tetragonal Bi2O3(201) surface (space group No. 137) by ML-BEEF-vdW, on RPBE's structures -> E_ads(H) from BEEF-vdW 0.4 eV